Formula	Functional	Isotropic average of the lattice thermal conductivity tensor at 300 K without isotopic disorder (phonon Boltzmann equation, r2SCAN meta-GGA) [W/m·K]
scheelite-type neodymium arsenate	ML-r2SCAN meta-GGA	8.7